Surrogate-model predictions:

[ML-HSE06] Si–Ti–Sr–O glass (14.9 at.% Si, 12.7 at.% Ti, 8.7 at.% Sr and 63.8 at.% O) (remark: a learned potential made the glass): predicted electronic gap counting tail states = 4.54 eV
[ML-r2SCAN+D3] amorphous Sb24Ge10S66 (remark: a learned potential made the glass): predicted electronic band gap ignoring tail states = 1.99 eV
[ML-r2SCAN] Ge–Mg–O glass (27.3 at.% Ge, 9.1 at.% Mg and 63.6 at.% O) (remark: a learned potential made the glass): predicted electronic gap counting tail states = 3.44 eV
[ML-r2SCAN] Si–Y–Sr–Al–O–N glass (15.9 at.% Si, 11.6 at.% Y, 8.6 at.% Sr, 6.9 at.% Al, 34.1 at.% O and 22.8 at.% N) (remark: a learned potential made the glass): predicted electronic gap counting tail states = 3.07 eV
[ML-HSE06] Si–Ta–O glass (21.9 at.% Si, 9.8 at.% Ta and 68.3 at.% O) (remark: a learned potential made the glass): predicted electronic gap counting tail states = 5.31 eV
[ML-HSE06] Ga–Sc–La–O glass (23.6 at.% Ga, 13.2 at.% Sc, 3.2 at.% La and 60 at.% O) (remark: a learned potential made the glass): predicted electronic gap counting tail states = 4.63 eV
[ML-HSE06] TaGeTe glass (atomic ratio Ta:Ge:Te = 5:26:69) (remark: a learned potential made the glass): predicted electronic band gap ignoring tail states = 1.25 eV
[ML-r2SCAN+D3] GaSiS glass (atomic ratio Ga:Si:S = 10:18:72) (remark: a learned potential made the glass): predicted electronic band gap ignoring tail states = 2.36 eV